Surrogate-model predictions for real and hypothetical materials (not simulated directly)

We ran ML-DFT (r2SCAN) on triclinic Na2Al2ZnHg3Te8 (space group P-1) (temperature: 300) and found that its isotope-pure κph at T = 300 K, averaged over directions (BTE, r2SCAN) is 0.34 W/(m·K).
We ran ML-DFT (r2SCAN) on Ag3TaTe4 (space group P-43m) (temperature: 300) and found that its isotope-pure κph at T = 300 K, averaged over directions (BTE, r2SCAN) is 2.01 W/(m·K).
We ran ML-DFT (r2SCAN) on orthorhombic NiGa2GeN4 (space group Pmn21) (temperature: 300) and found that its isotope-pure κph at T = 300 K, averaged over directions (BTE, r2SCAN) is 73 W/(m·K).
When Sr15Ag7Te5As9 (space group P63/mmc) (at 300 K) is calculated with ML-DFT (r2SCAN), the κ_lat without phonon-isotope scattering is 1.11 W/(m·K).
When orthorhombic MgCdB24C4 (space group Imm2) (T/K = 300) is calculated with ML-DFT (r2SCAN), the κ_lat without phonon-isotope scattering is 20.5 W/(m·K).
We ran ML-DFT (r2SCAN) on monoclinic LaTbScCuS5 (space group P21/c) (temperature: 300) and found that its isotope-pure κph at T = 300 K, averaged over directions (BTE, r2SCAN) is 1.84 W/(m·K).
When CoInTiS3 (space group P21/m) (temperature: 300) is calculated with ML-DFT (r2SCAN), the isotope-pure κph at T = 300 K, averaged over directions (BTE, r2SCAN) is 1.20 W/(m·K).
When monoclinic La3Bi2SbW6O27 (space group C2/c) is calculated with ML-r²SCAN+rVV10, the isotope-pure κph at T = 300 K, averaged over directions (BTE, r2SCAN) is 1.11 W/(m·K).
We ran ML-r²SCAN+rVV10 on trigonal K2SnIn2S6 (space group P-3) (T/K = 300) and found that its κ_lat without phonon-isotope scattering is 1.94 W/(m·K).
We ran ML-r²SCAN+rVV10 on HfTiS4 (space group C2/m) (at 300 K) and found that its κ_lat without phonon-isotope scattering is 4.4 W/(m·K).
We ran ML-DFT (r2SCAN) on orthorhombic SrCa2Ti2O7 (space group Cmc21) (T/K = 300) and found that its κ_lat without phonon-isotope scattering is 3.22 W/(m·K).
When Ca2TiSe4 (space group Fd-3m) is calculated with ML-r²SCAN+rVV10, the isotope-pure κph at T = 300 K, averaged over directions (BTE, r2SCAN) is 3.3 W/(m·K).
We ran ML-r²SCAN+U on rhombohedral NaNiPO4 (space group R3m) (T/K = 300) and found that its κ_lat without phonon-isotope scattering is 3.01 W/(m·K).
When monoclinic AlP3O9 (space group P21/c) (T/K = 300) is calculated with ML-DFT (r2SCAN), the κ_lat without phonon-isotope scattering is 2.87 W/(m·K).
We ran ML-DFT (r2SCAN) on tetragonal AlO(OH) (space group I4/m) (temperature: 300) and found that its isotope-pure κph at T = 300 K, averaged over directions (BTE, r2SCAN) is 23.9 W/(m·K).
When orthorhombic Sr3N4 (space group Fdd2) is calculated with ML-r²SCAN+rVV10, the isotope-pure κph at T = 300 K, averaged over directions (BTE, r2SCAN) is 2.55 W/(m·K).